Values estimated by a neural network for known or invented materials (not first-principles results):

At the ML-DFT-r2SCAN level, CuSc2S4 (space group Fd-3m) shows a vibrational free energy at 600 K of -118 meV per atom.
At the ML-DFT-r2SCAN level, AuIn4 (space group Immm) shows a vibrational free energy at 600 K of -279 meV per atom.
According to ML-DFT-r2SCAN, ZnGa2SnO6 (space group R3) has a vibrational free energy at 600 K of -39 meV per atom.
At the ML-DFT-r2SCAN level, Mg3FeGa9Si5 (space group P-62m) shows a vibrational free energy at 600 K of -148 meV per atom.
At the ML-r2SCAN+rVV10 level, RaCa5Te6 (space group C2/m) shows a vibrational free energy at 600 K of -217 meV per atom.
At the ML-DFT-r2SCAN level, LaC9N9 (space group P6222) shows a vibrational free energy at 600 K of 20 meV per atom.
According to ML-DFT-r2SCAN, ordered Sr0.5Ca0.5N (space group P63) has a vibrational free energy at 600 K of -87 meV per atom.
According to ML-DFT-r2SCAN, BaCO3 (space group P21/m) has a vibrational free energy at 600 K of -37 meV per atom.